Rough figures, taken from calculations and perturbed at random

1. bixbyite Y2O3, germanium replacing an yttrium atom paired with a vacancy on the oxygen site: approximate HSE06 thermodynamic +1/-1 level above the valence band 4.76 eV
2. 4H-SiC in P63mc, substitutional Be on the Si sublattice next to an O atom at an interstitial site: approximate HSE06 (remark: Be_Si–O_i can rearrange into a lower defect) -1/-2 thermodynamic level (from VBM) 2.24 eV
3. baddeleyite-type HfO2, Zr replacing a Hf atom next to the O vacancy: approximate HSE06 +1/0 thermodynamic level (from VBM) 4.2 eV
4. wurtzite GaN, complex of substitutional lithium on the gallium sublattice and sulfur in place of one nitrogen atom: approximate HSE06 transition level above valence band (+1/0) 0.48 eV
5. wurtzite AlN, vacant N site and one H atom in an interstitial position on neighbouring sites: approximate HSE06 position of the 0/-1 level above the VBM 5.03 eV
6. zinc-blende GaAs in F-43m, V_Ga defect with Zn occupying one Ga site as its nearest neighbour: approximate HSE06 (remark: Zn_Ga–v_Ga(0) can rearrange into a lower defect; the host may rearrange around Zn_Ga–v_Ga(0); the host may rearrange around Zn_Ga–v_Ga(-1); Zn_Ga–v_Ga can rearrange into a lower defect) transition level above valence band (0/-1) -0.19 eV
7. Hf0.5Zr0.5O2 in hafnia's polar orthorhombic form, with Hf and Zr in alternate (001) planes, Ga-on-Hf substitution as a nearest neighbour of one Al atom in place of a host Zr atom: approximate HSE06 (remark: the host may rearrange around Al_Zr–Ga_Hf(+1); the host may rearrange around Al_Zr–Ga_Hf(0)) thermodynamic charge transition level (+1/0) from the valence band 0.58 eV
8. monoclinic ZrO2 in P21/c, C atom occupying an O site paired with Y in place of one Zr atom: approximate HSE06 0/-1 thermodynamic level (from VBM) 2.8 eV
9. diamond cubic Si in Fd-3m, N on Si's site next to a vacancy of Si: approximate HSE06 ε(+1/0) referenced to the valence band edge 0.43 eV
10. low quartz (SiO2), Ga_Si-Sn_Si pair: approximate HSE06 (remark: some electrons of Ga_Si–Sn_Si(-2) may be the host's own) ε(-1/-2) referenced to the valence band edge 7.46 eV
11. 2H-WS2, Ta on W's site next to a vacancy of W: approximate HSE06 (remark: Ta_W–v_W(-3) may not be converged) ε(-2/-3) above the valence band maximum 1.12 eV
12. α-Al2O3, Ga substituting for Al paired with substitutional Mg on the Al sublattice: approximate HSE06 ε(0/-1) referenced to the valence band edge 1.28 eV
13. β-Ga2O3, Hf at a site normally held by Ga as a nearest neighbour of one Be atom in place of a host Ga atom: approximate HSE06 ε(+1/0) referenced to the valence band edge 1.08 eV
14. bixbyite In2O3, nearest-neighbour configuration of substitutional Mo on the In site and Ga substituting for In: approximate HSE06 +3/+2 ionization level above the VBM 1.8 eV